Properties predicted by machine learning for real and hypothetical materials:

When Zr$_{13}$Zn$_{4}$CuNi$_{21}$ (P4/mmm) is calculated with ML-r²SCAN, the magnetization is 0.031 T.